Output of a DFT surrogate (not calculations).

According to ML-r2SCANh, Sc<sub>2</sub>Mg<sub>2</sub>O<sub>5</sub> in P-3, #147 has a static dielectric constant κ of 13.6.

According to ML-HSE06 hybrid DFT, CoRhO3 in R-3 has an estimated band gap of 2.71 eV.

According to ML-r2SCAN meta-GGA, crystalline Hf3WN4 on amorphous Al2O3 (remark: a learned potential made the glass) has a W<sub>sep</sub> (unrelaxed) of 1.05 J/m^2.

According to ML-r2SCAN meta-GGA, amorphous Co58Fe31P11 (remark: a learned potential made the glass; the modulus is about 15% above a fully relaxed glass's) has a modulus of elasticity of 157 GPa.

According to ML-r2SCAN meta-GGA, a neutral vacant Ag site in Ag<sub>2</sub>Sr in P6/mmm, #191 (Ag-rich chemical potentials) has a formation energy of 0.63 eV.

According to ML-r2SCAN meta-GGA, the (100) surface of CoCuZnGa in F-43m has a work function Φ of 4.31 eV.

According to ML-r2SCAN meta-GGA, Al-Sr-O glass (cation ratio Al:Sr = 89:11) (remark: a learned potential made the glass) has a dielectric constant κ (static) of 8.9.

At the ML-r2SCAN+rVV10 level, YAgS<sub>2</sub> in P-4m2, #115 (temperature: 300) shows an average lattice thermal conductivity κ<sub>L</sub> at 300 K without isotope scattering (Boltzmann transport equation, r2SCAN) of 1.27 W/(m·K).

At the ML-r2SCAN meta-GGA level, Pb<sub>4</sub>AuPt<sub>3</sub> in P-3m1, #164 shows a heat of formation of -0.25 eV atom⁻¹.

According to ML-r2SCAN meta-GGA, lanthanum dissolved at low concentration in germanium in Im-3m, #229 has a ΔH<sub>sol</sub> (elemental solute reference) of -0.19 eV.

According to ML-r2SCAN on a learned potential's paths, O vacancy diffusion in Al<sub>2</sub>Ca<sub>6</sub>O in Fm-3m, #225 (path: the easiest) has an E<sub>m</sub> of 2.82 eV.

According to ML-r2SCAN+rVV10 with HSE06 band edges, Nb<sub>3</sub>B<sub>2</sub>(110) (P4/mbm)/MgO(100) (Fm-3m) (remark: this method failed a lab check) has a Φ<sub>Bn</sub> of 2.60 eV.

At the ML-r2SCAN+rVV10 level, the (010) surface of SrO in Pbcm shows a valence band maximum below the vacuum level of 3.49 eV.

According to ML-r2SCAN and r2SCAN+rVV10, ZnTlKCl<sub>4</sub> in P2<sub>1</sub>/m, #11 has an ε<sub>inf</sub> of 3.05.

According to ML-HSE06 hybrid DFT, silicon lanthanum oxide glass (Si<sub>0.5</sub>La<sub>0.5</sub>O<sub>1.75</sub>) (remark: a learned potential made the glass) has an estimated gap with tail states of 5.71 eV.

According to ML-r2SCAN+rVV10, the (110) surface plane of In<sub>2</sub>SeS<sub>2</sub> in I4<sub>1</sub>md, #109 (from the bulk band edges) has a valence band maximum below the vacuum level of 6.09 eV.

At the ML-r2SCAN meta-GGA level, Fe replacing Y in YDy<sub>3</sub>N<sub>4</sub> in P6<sub>3</sub>/mmc, #194 (remark: further charges may be stable; 4f levels left out) shows a (0/-) level relative to the valence band maximum of 1.10 eV.

At the ML-r2SCAN on a learned potential's paths level, Co vacancy diffusion in CoMo in I4<sub>1</sub>/amd, #141 (path: the easiest) shows an E<sub>m</sub> of 1.39 eV.

At the ML-r2SCAN meta-GGA level, Cu<sub>4</sub>Rh<sub>3</sub>Ni<sub>4</sub> in Immm, #71 shows an incompressibility of 204 GPa.

At the ML-r2SCAN+rVV10 level, tin silicon germanium zinc oxide glass (Sn<sub>0.49</sub>Si<sub>0.23</sub>Ge<sub>0.19</sub>Zn<sub>0.09</sub>O<sub>1.91</sub>) (remark: a learned potential made the glass) shows a density (d) of 5.01 g cm⁻³.

According to ML-r2SCAN+rVV10 with HSE06 band edges, the Sr<sub>3</sub>SiO<sub>5</sub>(101) (P4/ncc)/Cu<sub>2</sub>ZnSiTe<sub>4</sub>(001) (I-42m) heterointerface has a valence-band offset (Sr<sub>3</sub>SiO<sub>5</sub> minus Cu<sub>2</sub>ZnSiTe<sub>4</sub>) of -2.28 eV.

At the ML-r2SCAN meta-GGA level, the (02-21) surface of Po7GeO16 in P3 shows an E<sub>surf</sub> of 0.61 J/m^2.

At the ML-r2SCAN with HSE06 band edges level, interstitial zinc in ZnSiAg4SnHgTe8 in Pm (in the growth limit that most favours this defect) (remark: further charges may be stable) shows a defect formation energy E^f for a mid-gap Fermi level of 1.48 eV.

According to ML-r2SCAN+rVV10 with HSE06 band edges, a La-on-Co antisite defect in TiCoLa<sub>2</sub>S<sub>5</sub> in Pnma, #62 (remark: further charges may be stable) has a (0/-) level relative to the valence band maximum of 1.47 eV.